formula  functional  remark  zero-frequency dielectric constant
Nb$_2$O$_5$-Al$_2$O$_3$-La$_2$O$_3$-Y$_2$O$_3$ glass (molar ratio 33:30:22:15)  ML-DFT (r2SCAN)  a learned potential made the glass  18.7
amorphous Al42Zr37Cu21 oxide  ML-DFT (r2SCAN)  a learned potential made the glass  15.4
amorphous Al91Zr9 oxide  ML-DFT (r2SCAN)  a learned potential made the glass  9.8
Y$_2$O$_3$-BaO glass (molar ratio 62.6:37.4)  ML-DFT (r2SCAN)  a learned potential made the glass  17.3
amorphous Al72Bi28 oxide  ML-DFT (r2SCAN)  a learned potential made the glass  13.1
Te$_{36}$As$_{26}$Se$_{22}$Ge$_{16}$ glass  ML-DFT (r2SCAN)  a learned potential made the glass  16.5
amorphous Si30Ga20Se50  ML-DFT (r2SCAN)  a learned potential made the glass  10.7
Al$_2$O$_3$-Na$_2$O-SiO$_2$ glass (molar ratio 78.6:15.5:5.8)  ML-DFT (r2SCAN)  a learned potential made the glass  7.9
amorphous Zr56Si44 oxynitride with 11% N  ML-DFT (r2SCAN)  a learned potential made the glass  13.6
amorphous Ta71Si17La12 oxide  ML-DFT (r2SCAN)  a learned potential made the glass  15.7
amorphous Si61La34Al5 oxynitride with 39% N  ML-DFT (r2SCAN)  a learned potential made the glass  13.8
Ge$_{55}$As$_{23}$Se$_{22}$ glass  ML-DFT (r2SCAN)  a learned potential made the glass  21.4
Ti$_{0.92}$Al$_{0.08}$O$_{1.45}$N$_{0.34}$ glass  ML-DFT (r2SCAN)  a learned potential made the glass  31.8
amorphous Hf64Ni20Zr16 oxide  ML-DFT (r2SCAN)  a learned potential made the glass  19.6
S$_{42}$Sb$_{22}$Te$_{20}$Ge$_{16}$ glass  ML-DFT (r2SCAN)  a learned potential made the glass  17.3
amorphous Ti16Sb11Se73  ML-DFT (r2SCAN)  a learned potential made the glass  18.5
HfO$_2$-Ga$_2$O$_3$-In$_2$O$_3$ glass (molar ratio 68.4:16.4:15.1)  ML-DFT (r2SCAN)  a learned potential made the glass  16.5
Al$_2$O$_3$-MgO-ZnO glass (molar ratio 33.3:46.7:20)  ML-DFT (r2SCAN)  a learned potential made the glass  9.3
amorphous Al82Si18 oxynitride with 29% N  ML-DFT (r2SCAN)  a learned potential made the glass  8.7
amorphous Bi57Ta43 oxide  ML-DFT (r2SCAN)  a learned potential made the glass  26.3
amorphous La52Au48 oxynitride with 42% N  ML-DFT (r2SCAN)  a learned potential made the glass  22.4
Al$_2$O$_3$-GeO$_2$-SiO$_2$-B$_2$O$_3$ glass (molar ratio 63:18.5:13.4:5)  ML-DFT (r2SCAN)  a learned potential made the glass  8.0
HfO$_2$-Al$_2$O$_3$-SrO glass (molar ratio 66.3:14.3:19.4)  ML-DFT (r2SCAN)  a learned potential made the glass  15.1
HfO$_2$-Al$_2$O$_3$-ZrO$_2$ glass (molar ratio 87.6:8.1:4.3)  ML-DFT (r2SCAN)  a learned potential made the glass  18.0